{"formula": "ScRuCu4", "sg": "F-43m", "xc": "ML-r²SCAN", "interband ε2 at 0.75 eV": 52}
{"formula": "hexagonal LuSi2", "xc": "ML-r²SCAN", "interband ε2 at 0.75 eV": 46}